Estimated by a model fitted to DFT

When the complex formed by phosphorus at the carbon position and the lithium interstitial in 4H-SiC is calculated with surrogate HSE (remark: shallow levels aren't counted), the (2+/0) transition level above the valence band is 2.51 eV.
We ran ML-predicted HSE on the complex formed by tantalum at the aluminum position and the hydrogen interstitial in α-Al2O3 (remark: shallow levels aren't counted) and found that its (2−/3−) triple acceptor level above the valence band is 7.99 eV.
When the complex formed by lithium at the gallium position and a vacancy on the gallium sublattice in GaN is calculated with ML-predicted HSE (remark: shallow levels aren't counted), the (−/2−) double acceptor level above the valence band is 1.89 eV.
When the complex formed by carbon at the hafnium position and tungsten at the hafnium position in ordered Hf0.5Zr0.5O2 [Pc] (an ordered alloy) is calculated with ML-predicted HSE (remark: shallow levels aren't counted), the (2+/+) double donor level above the valence band is 3.34 eV.
When the complex formed by indium at the hafnium position and an oxygen self-interstitial in baddeleyite-type HfO2 is calculated with ML-estimated HSE (remark: shallow levels aren't counted), the (−/3−) transition level above the valence band is 2.7 eV.